Neural-network predictions for known or invented materials

Calculations on Mn3Zn7Ga3Ni15 (space group C2/m, #12) with ML-r2SCAN yield a second-order elastic constant C13 of 99 GPa.
Calculations on Ba3CdBi2S3 (space group P4/mmm) with ML-r2SCAN yield an imaginary dielectric function ε2 (interband only) at 1.5 eV of 1.54.
Calculations on LaNi4Si4 (space group I4/m, #87) with ML-r2SCAN yield an absorptance averaged over the solar spectrum in the opaque limit of 48.6 %.
With ML-r2SCAN, we obtain for Pd7InGe2 (space group I4/mmm) an imaginary dielectric function ε2 (interband only) at 2 eV of 17.5.
Calculations on ordered In0.5Ga0.25Al0.25S (space group I-4, #82) with ML-r2SCAN+rVV10 shifted to the HSE06 gap yield an optical anisotropy Δn (589 nm) of 0.234.
With ML-r2SCAN, we obtain for Te2AgAu3 (space group P4mm, #99) a largest principal value of ωp of 2.45 eV.
Calculations on Ru4Pt5Au (space group P4/mmm, #123) with ML-r2SCAN yield a universal anisotropy index (5G_V/GR + KV/KR − 6) of 0.36.
Calculations on CsScGeS4 (space group P21/m, #11) with ML-r2SCAN+rVV10 yield an estimated direct gap Eg^dir of 2.27 eV.